Within ML-r²SCAN, the point defect V_{O}[0] in IrRu2O6 (P4_2/mnm, no. 136) (O-rich) is found to have a formation energy of 3.90 eV. Within ML-r²SCAN, the point defect V_{P}[0] in Ba9P10O30 (P6_3mc, no. 186) (P-rich) is found to have a formation energy of 3.59 eV. The point defect V_{Sr}[0] in SrCaPd2Au2 (P-1, no. 2) (Sr-rich) was studied in ML-r²SCAN, where its formation energy equals 3.30 eV. The point defect V_{S}[0] in Na2ScInS4 (R-3m, no. 166) (S-rich) was studied in ML-r²SCAN+rVV10, where its formation energy equals 3.24 eV. Within ML-r²SCAN, the point defect V_{N}[0] in Hf26Nb2Pd4C19N13 (Pmmm, no. 47) (N-rich) is found to have a formation energy of 1.05 eV. A neutral O vacancy in Ba13Bi16O48 (Fm-3m) (O-rich) was studied in ML-r²SCAN, where its formation energy equals 0.31 eV. The point defect V_{Se}[0] in CaCdSe2 (R-3m, no. 166) (Se-rich) was studied in ML-r²SCAN+rVV10, where its formation energy equals 3.44 eV. Within ML-r²SCAN+rVV10, the point defect V_{I}[0] in Tl6SnI8 (Fm-3m, no. 225) (I-rich) is found to have a formation energy of 2.65 eV. A neutral Ni vacancy in NdNi2In (Pmma) (Ni-rich) was studied in ML-r²SCAN, where its formation energy equals 0.71 eV. Within ML-r²SCAN, a neutral F vacancy in CsIn3F10 (Pmma) (F-rich) is found to have a formation energy of 4.77 eV. Within ML-r²SCAN+rVV10, the point defect V_{S}[0] in Zn5Ga2S8 (I-4m2, no. 119) (S-rich) is found to have a formation energy of 3.05 eV. Within ML-r²SCAN, a neutral Pt vacancy in Ti2OsPtSb2 (I-42d) (Pt-rich) is found to have a formation energy of 3.35 eV.